Calculated results with some random noise added

approximate HSE06 gives the C(O)–Ti(Al) center in alpha-Al₂O₃ (R3̄c) (remark: C_O–Ti_Al(+4) may not be converged) a transition level above valence band (+4/+3) of 1.66 eV. approximate HSE06 gives the S(N)–Fᵢ center in alpha-GaN (remark: the host may rearrange around S_N–F_i(+2)) a transition level above valence band (+2/0) of 0.23 eV. approximate HSE06 gives the N(O)–Nb(Hf) center in m-HfO₂ a transition level above valence band (0/-1) of 3.94 eV. approximate HSE06 predicts that C on N's site next to S on N's site in BN (F-43m) has a transition level above valence band (+1/0) of 0.54 eV. approximate HSE06 predicts that F on O's site next to W on Hf's site in HfZrO4 (Pc) (an ordered alloy) (remark: some electrons of F_O–W_Hf(-2) may be the host's own) has a transition level above valence band (-1/-2) of 4.98 eV. approximate HSE06 gives the V(C)–Hᵢ center in diamond (C) a transition level above valence band (0/-1) of 2.32 eV. approximate HSE06 predicts that the Sn(Ge)–Fᵢ center in diamond-cubic Ge has a transition level above valence band (+1/-1) of 0.35 eV. approximate HSE06 gives the N(O)–Zn(Ga) center in beta-Ga₂O₃ (C2/m) (remark: N_O–Zn_Ga(+1) is lower with its parts further apart; N_O–Zn_Ga(+1) has rearranged away from the named sites; the host may rearrange around N_O–Zn_Ga(+1)) a transition level above valence band (+1/0) of 2.14 eV. approximate HSE06 gives the V(Ga) defect in CuAu-type InGaAs₂ (ordered alloy structure) (remark: v_Ga can rearrange into a lower defect) a transition level above valence band (-2/-3) of 0.81 eV. approximate HSE06 predicts that P on Ge's site next to interstitial O in zinc-blende SiGe (F-43m) (an ordered alloy) has a transition level above valence band (+1/-1) of 0.86 eV. approximate HSE06 gives the Sn(In)–V(In) center in InGaZnO₄ (P2/m) (ordered alloy structure) (remark: the host may rearrange around Sn_In–v_In(+1)) a transition level above valence band (+1/-1) of 0.91 eV. approximate HSE06 predicts that C on As's site next to a vacancy of As in cubic BAs (F-43m) (remark: C_As–v_As(0) can rearrange into a lower defect; at or just beyond a band edge in HSE06) has a transition level above valence band (+1/0) of 0.25 eV. approximate HSE06 gives the Hf(Zr)–Nb(Zr) center in baddeleyite (ZrO₂) a transition level above valence band (0/-1) of 4.26 eV. approximate HSE06 predicts that the Al(La)–Al(La) center in hexagonal La₂O₃ (P3̄m1) (remark: some electrons of Al_La–Al_La(-2) may be the host's own) has a transition level above valence band (0/-2) of 4.77 eV. approximate HSE06 gives Al on Si's site next to Si on Hf's site in HfSiO4 (I41/amd) (remark: Al_Si–Si_Hf(+1) can rearrange into a lower defect; Al_Si–Si_Hf can rearrange into a lower defect; the host may rearrange around Al_Si–Si_Hf(+1); the host may rearrange around Al_Si–Si_Hf(+2)) a transition level above valence band (+2/+1) of -0.07 eV. approximate HSE06 predicts that the N(O)–V(O) center in cubic Y₂O₃ (Ia3̄) has a transition level above valence band (0/-1) of 4.84 eV. approximate HSE06 predicts that B on Al's site next to a vacancy of N in wurtzite AlN (P63mc) (remark: B_Al–v_N can rearrange into a lower defect) has a transition level above valence band (0/-1) of 4.19 eV. approximate HSE06 predicts that the Sc(Si)–Si(C) center in 4H-SiC has a transition level above valence band (+3/+1) of 0.64 eV. approximate HSE06 predicts that Ga on In's site next to N on O's site in bixbyite In2O3 (Ia-3) has a transition level above valence band (+1/0) of 1.72 eV. approximate HSE06 predicts that the Ti(Mg)–Hᵢ center in MgO (Fm3̄m) has a transition level above valence band (+2/+1) of 3.6 eV. approximate HSE06 gives the N(O)–Hᵢ center in zincite (ZnO) a transition level above valence band (+1/0) of 0.19 eV. approximate HSE06 gives Na on Ca's site next to Na on Ca's site in CaF2 (Fm-3m) a transition level above valence band (-1/-2) of 2.06 eV. approximate HSE06 gives Hf on Al's site next to N on O's site in rhombohedral LaAlO3 (R-3c) (remark: Hf_Al–N_O(+5) is lower with its parts further apart; Hf_Al–N_O(+5) may not be converged; Hf_Al–N_O(+4) has rearranged away from the named sites; Hf_Al–N_O(+4) may not be converged) a transition level above valence band (+5/+4) of -0.16 eV. approximate HSE06 predicts that the V(Si)–Hᵢ center in alpha-quartz SiO₂ (P3₂21) has a transition level above valence band (+1/0) of 2.07 eV.